Values estimated by a neural network for materials that may not exist

compound  symmetry  theory  direct absorption coefficient at 589 nm [per μm]
Y3ZrSc3TiSe12  F222  ML-r2SCAN+U shifted to the HSE06 gap  8.6
strontium lanthanum molybdenum oxide (SrLa2MoO6)  P21/c  ML-r2SCAN shifted to the HSE06 gap  0.1
CuC10N2H8Cl4  P-1  ML-r2SCAN+rVV10 shifted to the HSE06 gap  0.0
CsLiAs2O6  C2/c  ML-r2SCAN shifted to the HSE06 gap  0.0
C10H6O2Se2  P21/c  ML-r2SCAN+rVV10 shifted to the HSE06 gap  0.0
strontium cobalt lanthanum oxide (Sr2CoLaO5)  P21  ML-r2SCAN+U shifted to the HSE06 gap  0.0
C14K8CuN6O2  P-1  ML-r2SCAN+rVV10 shifted to the HSE06 gap  0.0
calcium silver selenide (CaAg2Se2)  Fddd  ML-r2SCAN shifted to the HSE06 gap  4.4
C4SeBr4  P-1  ML-r2SCAN+rVV10 shifted to the HSE06 gap  0.0
Al3In4As6P  P1  ML-r2SCAN shifted to the HSE06 gap  3.7
Cs2AlTe2N3  P21/c  ML-r2SCAN+rVV10 shifted to the HSE06 gap  0.1
B3Ce2(FeO3)5F2  C2/m  ML-r2SCAN+U shifted to the HSE06 gap  0.0
Ra2Bi2O2Te3  C2/m  ML-r2SCAN+rVV10 shifted to the HSE06 gap  18.6
C15H13Cl2FeO4  P-1  ML-r2SCAN+rVV10 shifted to the HSE06 gap  0.0
cesium silver yttrium bromide (CsAgYBr5)  C2/c  ML-r2SCAN+rVV10 shifted to the HSE06 gap  0.0
KCu2(CO4)2(OH)2  C2/m  ML-r2SCAN shifted to the HSE06 gap  0.3
LiY(SiO3)2  C2/c  ML-r2SCAN shifted to the HSE06 gap with spin–orbit coupling  0.0
HoInO3  P63cm  ML-r2SCAN shifted to the HSE06 gap  0.0
sodium erbium molybdenum oxide (Na5ErMo4O16)  I41/a  ML-r2SCAN shifted to the HSE06 gap  0.0
K3Mn4N12O36  Cm  ML-r2SCAN+U shifted to the HSE06 gap  0.0
Na2GeMo3O8  P63mc  ML-r2SCAN+U shifted to the HSE06 gap  3.9
gold manganese vanadium sulfide (Au2MnVS4)  Fddd  ML-r2SCAN+rVV10 shifted to the HSE06 gap  15.8
TlSn8O4Br9  P4/n  ML-r2SCAN+rVV10 shifted to the HSE06 gap  0.0
calcium magnesium chromium oxide (CaMgCr2O8)  P-3m1  ML-r2SCAN shifted to the HSE06 gap  0.0
sodium scandium indium arsenide (Na12ScIn3As8)  P-1  ML-r2SCAN+rVV10 shifted to the HSE06 gap  9.8
BaB2Sn2S6  P-1  ML-r2SCAN+rVV10 shifted to the HSE06 gap  0.0
TiMnGaPdO7  I41md  ML-r2SCAN shifted to the HSE06 gap  2.5
tin titanium oxide (Sn15Ti4O24)  P-3m1  ML-r2SCAN+U shifted to the HSE06 gap  0.1
Rb2TlVSe4  I-42m  ML-r2SCAN+rVV10 shifted to the HSE06 gap  0.1
RbHgAsO4  P-421m  ML-r2SCAN+rVV10 shifted to the HSE06 gap  0.0
ZnMnTeS  R3m  ML-r2SCAN+rVV10 shifted to the HSE06 gap  0.0
SnSr5S6  C2/m  ML-r2SCAN+rVV10 shifted to the HSE06 gap  0.0